Neural-network predictions:

[ML-r²SCAN] LuOF [P4/nmm]: electron band mass = 0.5 mₑ
[ML-r²SCAN+U] CaNiMoO(BrO4)2 [Pnma]: electron band mass = 7 mₑ
[ML-r²SCAN] CuNO3 [R-3c]: electron band mass = 2.0 mₑ
[ML-r²SCAN+U] Na2LiNi3O6 [P-1]: electron band mass = 2.7 mₑ
[ML-r²SCAN+rVV10] C12H11BrO2 [P21]: electron band mass = 6 mₑ
[ML-r²SCAN+rVV10] C22H30CdCl2N10O6S2 [P-1]: electron band mass = 10 mₑ
[ML-r²SCAN+rVV10] FrTl5Cl6 [C2/m]: electron band mass = 0.5 mₑ
[ML-r²SCAN+U] MgNi4O8 [R3m]: electron band mass = 1.6 mₑ
[ML-r²SCAN+rVV10] GeSbAsSe2S3 [R-3m]: electron band mass = 0.24 mₑ
[ML-r²SCAN+U] MnVMoO6 [P4_2nm]: electron band mass = 2.0 mₑ
[ML-r²SCAN] Ga2OSe2 [P2_1/c]: electron band mass = 0.4 mₑ
[ML-r²SCAN] Ca2RhF8 [C2/m]: electron band mass = 21 mₑ
[ML-r²SCAN+rVV10] ZnInCl3 [P1]: electron band mass = 0.9 mₑ
[ML-r²SCAN] Rb3AuSn4 [Pmmn]: electron band mass = 0.4 mₑ
[ML-r²SCAN] La2IO5 [C2]: electron band mass = 1.8 mₑ
[ML-r²SCAN+rVV10] LiScSe2 [Fd-3m]: electron band mass = 0.6 mₑ